Approximate values from a learned model for real and hypothetical materials (not simulated directly):

Cr₆Ca₂BaSi₉ [Cmcm] by ML-r²SCAN -> ω_p 1.5 eV
ZrHf₃Si₁₀B₈ [R-3m] by ML-r²SCAN -> ω_p 3.8 eV
InUHfCsSe₂ [Cmce] by ML-r²SCAN -> ω_p 1.9 eV
Pd₄Mo₃ [R-3] by ML-r2SCAN, from the Fermi surface -> average plasma frequency 2.9 eV
Ta9Ti9TeC13 [P-42m] by ML-r²SCAN -> ω_p 2.9 eV
Sn₂₃In₂₃Zn₄Ba₄ [Pm-3n] by ML-r²SCAN -> ω_p 2.5 eV
Al₄ZnPd₃Sr₂ [P-4m2] by ML-r²SCAN -> ω_p 5.0 eV
Y7Pt2O2 [Imm2] by ML-r²SCAN -> ω_p 1.9 eV
Al₄RuNi₃ [R-3] by ML-r²SCAN -> ω_p 4.2 eV
Ga₃ZnCa₃Ge₂ [P-62m] by ML-r²SCAN -> ω_p 3.7 eV
Al₃GaFe₄ [Pmmm] by ML-r²SCAN -> ω_p 2.6 eV
La₂Si₂Mo₃W₅ [Pnma] by ML-r²SCAN -> ω_p 2.7 eV